CoIr on amorphous HfO2 | ML-r²SCAN (remark: a learned potential made the glass; this method failed a lab check) | effective workfunction Φ$_{eff}$ 4.65 eV
crystalline Pt3Ru on amorphous Al2O3 with 4.5 O/nm² between them | ML-r²SCAN (remark: a learned potential made the glass; this method failed a lab check) | effective workfunction Φ$_{eff}$ 6.21 eV
crystalline Nb$_3$Au/a-HfO$_2$ gate stack | ML-r²SCAN (remark: a learned potential made the glass; this method failed a lab check) | effective workfunction Φ$_{eff}$ 3.85 eV
Ta3Nb on amorphous Al2O3 | ML-r²SCAN (remark: a learned potential made the glass; this method failed a lab check) | effective workfunction Φ$_{eff}$ 3.86 eV
largely disordered TbZn/a-Al$_2$O$_3$ gate stack, with 2 O/nm² at the interface | ML-r²SCAN (remark: a learned potential made the glass; this method failed a lab check) | effective workfunction Φ$_{eff}$ 3.36 eV
Pt$_3$Tc/a-HfO$_2$ gate stack | ML-r²SCAN (remark: a learned potential made the glass; this method failed a lab check) | effective workfunction Φ$_{eff}$ 4.83 eV
crystalline Ru$_3$Al/a-HfO$_2$ gate stack | ML-r²SCAN (remark: a learned potential made the glass; this method failed a lab check) | effective workfunction Φ$_{eff}$ 4.39 eV
GaPb on amorphous ZrO2 with 2 O/nm² between them | ML-r²SCAN (remark: a learned potential made the glass; this method failed a lab check) | effective workfunction Φ$_{eff}$ 4.29 eV